However they are worded, all statements below give machine-learned estimates of the named method's results, not calculations or measurements. Some random noise has been added.

Within ML-DFT-HSE06, the binding energy (positive if they attract) (between neutral defects) for a nearest-neighbor Na_{i}–Cl_{i} pair in diamond cubic Si comes to 0.94 eV.
Modelling Pt on Si's site next to interstitial N in diamond cubic Si (Fd-3m) with ML-DFT-HSE06, one finds that the pair binding energy (neutral pair from neutral constituents, isolated defects minus complex) is about 1.14 eV.
Question: For Ba on Ge's site next to Br on Si's site in zinc-blende SiGe (F-43m, an ordered alloy), what is the binding energy (positive if they attract) (between neutral defects) in ML-DFT-HSE06? Answer: about 3.2 eV.
Our ML-DFT-HSE06 estimate of the binding energy (positive if they attract) (between neutral defects) for Sb on Si's site next to interstitial Cr in diamond cubic Si (Fd-3m) is about 0.4 eV.
The ML-DFT-HSE06 functional places the trapping energy (energy released when the neutral cluster binds one more neutral interstitial) for Zn at an interstitial site bound to the dopant-decorated vacancy AsV in silicon at about 5.0 eV.
For the (Nb_{i}–Co_{Si}) defect complex in zinc-blende Si0.5Ge0.5 (ordered alloy), we find the ML-DFT-HSE06 Eb for neutral defects (positive = bound) to be 2.3 eV.
For Li on the Si site paired with vanadium at an interstitial site in zinc-blende GeSi (F-43m, ordered mixed crystal), we find the ML-DFT-HSE06 pair binding energy for neutral pair from neutral constituents (energy cost of separating the pair) to be about 2.2 eV.
For the trap binding energy (last interstitial only, all species neutral, positive if trapped) of a vacancy with one Si on neighbouring lattice sites in diamond-cubic germanium after capturing an interstitial Cl atom, ML-DFT-HSE06 yields 3.40 eV.
With the ML-DFT-HSE06 functional, the binding energy (positive if they attract) (between neutral defects) for a sulfur–lithium defect pair (S_Si–Li_Si) in zinc-blende Si0.5Ge0.5 (an ordered alloy) works out to 1.5 eV.
In ML-DFT-HSE06, the stepwise interstitial binding energy associated with the complex formed when a single Ti interstitial joins a vacancy decorated with three Bi on adjacent substitutional sites in Ge (remark: all defects neutral) is 1.1 eV.
System: a dopant-vacancy complex of composition Bi2Si2V in Ge (germanium) (remark: all defects neutral); functional: ML-DFT-HSE06; overall binding energy: 3.2 eV.
The ML-DFT-HSE06 number for the E_b for neutral pair from neutral constituents (> 0 is attractive) of a substitutional Bi dopant adjacent to a substitutional O dopant in α-germanium is 1.6 eV.
With ML-DFT-HSE06, the total binding energy for a dopant-vacancy complex of composition SbSn3V in Si (remark: all defects neutral) is 3.7 eV.
The value we adopt for the ML-DFT-HSE06 pair binding energy for neutral defects (positive means attraction) of interstitial H next to interstitial Zr in diamond cubic Si (Fd-3m) is 1.5 eV.
For a monovacancy with three Ge and one B substituted in its first shell in diamond cubic Si (Fd-3m) (remark: all defects neutral), we find the ML-DFT-HSE06 total binding energy to be 2.1 eV.
Note on a complex of interstitial tantalum and an antimony-for-germanium substitution in zincblende SiGe (an ordered alloy): binding energy (positive if they attract) (between neutral defects) with ML-DFT-HSE06 is about 0.4 eV.
We report the ML-DFT-HSE06 incremental binding energy (separate cluster and interstitial minus the combined complex, all neutral) for a vacancy with two S on neighbouring lattice sites in diamond cubic Si (No. 227) after capturing Al at an interstitial site as 4.0 eV.
Note on a defect pair of substitutional Cu and substitutional Ti in Ge: association energy for neutral defects (isolated defects minus complex) with ML-DFT-HSE06 is about 0.9 eV.
